Estimates from a network trained on simulations for possibly hypothetical materials (not simulated directly).

With ML-HSE, we obtain for C4H16Br3CeO4 (space group P-1, No. 2) an estimated band gap of 4.52 eV. With ML-r2SCAN with hybrid band edges, we obtain for a-Zr0.7Al0.3O1.85 in contact with Ge (remark: a learned potential made the glass; this method failed a lab check) an electron barrier of 2.37 eV. Calculations on the monoclinic BiScO3(010)/cubic Mg2Sn(111) heterojunction, coincidence cell 2 with ML-r2SCAN+rVV10 with HSE06 band edges yield a valence offset (film less substrate) of -3.48 eV. With ML-r2SCAN with HSE06 band edges, we obtain for Pd3Sn on GaAs(001) (remark: this method failed a lab check) an electron barrier of 0.70 eV. With ML-r2SCAN, quasi-harmonic to first order, we obtain for NiP2 (space group Fm-3m) a mean linear thermal expansion at 300 K by r2SCAN of 7.3 10⁻⁶/K. Calculations on the (101) face of PdAg (space group P4/mmm, No. 123) with ML-RPBE yield an adsorption energy of O by RPBE of 1.83 eV. Calculations on Ti4Nb4InSn2B12Au (space group P1) with ML-r²SCAN yield an estimated band gap of 0.00 eV. With ML-r²SCAN, we obtain for CrRh8Pt2 (space group C2/m, No. 12) an estimated band gap of 0.00 eV. Calculations on SrZr0.25Hf0.75O3/YLuO3, (001) orientation, at the in-plane lattice constant of AgTa0.25Nb0.75O3 with an ML model of a dielectric-dependent hybrid + spin-orbit coupling (remark: this method failed a lab check) yield a hole barrier from the first layer into the second of -0.94 eV. With ML-r2SCAN+rVV10, we obtain for Pnnm PtO2(010) on Immm CsS(101), fit 2 (remark: this method failed a lab check) a work of separation of 1.06 J/m². With ML-r²SCAN, we obtain for CdFe2Te3Se (space group Pnma) a hole mass of 0.89 m_e. Calculations on the (100) face of Mg2Mn2Cu3C2O12 (space group P21, No. 4) with ML-r2SCAN+U yield a surface energy of 0.91 J/m². With ML-r2SCAN with HSE06 band edges, we obtain for As vacancy in Be3Zn3As2N2 (space group Cc) (remark: further charges may be stable) a transition level above valence band (0/-1) of 1.09 eV. Calculations on the (110) face of Cs2NaFeF6 (space group Fm-3m, No. 225) (from the bulk band edges) with ML-HSE yield an ionization energy of 8.61 eV. With ML-r²SCAN, we obtain for Ba4PbBi2 (space group I-42d, No. 122) an estimated band gap of 0.76 eV. With ML-r²SCAN, we obtain for La5Y5Mg17 (space group P63/mmc, No. 194) a bulk modulus of 38.3 GPa. Calculations on the (101) face of TiHgMg2 (space group P4/mmm, No. 123) with ML-r²SCAN yield a work function of 3.70 eV. With ML-r²SCAN, we obtain for the (101) surface of MgCrPd (space group Imma) a work function of 3.50 eV. Calculations on FeCoRhIr (space group Pmmm, No. 47) with ML-r²SCAN yield a plasma frequency of 4.59 eV. With an ML model of a learned potential, we obtain for amorphous Si85Ti11La4 oxide a density of 2.38 g/cm³. Calculations on Ba2In(OH)7 (space group C2/c, No. 15) (temperature: 300) with ML-r²SCAN yield a mean lattice thermal conductivity with one isotope of each element at 300 K by the Boltzmann equation in r2SCAN of 1.51 W/(m K). Calculations on rhombohedral Ni3C(01-12)/rhombohedral GeTe(11-20) with ML-r2SCAN+rVV10 with HSE06 band edges (remark: this method failed a lab check) yield an electron barrier of 0.61 eV. Calculations on the (010) face of MgZn2Si3Ge3O15 (space group P1, No. 1) with ML-r²SCAN yield an ionization energy of 7.55 eV. With ML-r2SCAN+rVV10, we obtain for C2221 Y3TaO7(100) on Pna21 CdP2(100) (remark: this method failed a lab check) a work of separation of 0.93 J/m². With ML-r²SCAN, we obtain for the (0001) surface of Sc3ON (space group R-3) an adsorption energy of OH by r2SCAN of -3.07 eV. Calculations on Cd3Ga2S6 (space group R3, No. 146) with ML-HSE yield an estimated band gap of 2.60 eV. Calculations on the (20-1) face of ZrRu2O7 (space group C2/c, No. 15) (from the bulk band edges) with ML-r²SCAN yield an ionization energy of 6.88 eV. Calculations on Rb4Zn2CuHg2F14 (space group C2, No. 5) with ML-r2SCAN+U yield a shear modulus of 20.1 GPa. With ML-r2SCAN with HSE06 band edges, we obtain for Al_{Sr} in Sr6ZrO8 (space group Fm-3m, No. 225) (under the most favorable growth conditions for the defect) (remark: further charges may be stable) a formation energy with Fermi level in mid gap of 0.24 eV. Calculations on LuIr on amorphous Al2O3 with ML-r²SCAN (remark: a learned potential made the glass) yield a unrelaxed work of separation of 2.91 J/m². With ML-r²SCAN, we obtain for the (100) face of MgScGa2 (space group P4/mmm, No. 123) a surface energy of 1.22 J/m². Calculations on Zn(0001) in contact with TaB(111) with ML-r2SCAN+rVV10 (remark: this method failed a lab check) yield a work of separation of 2.58 J/m².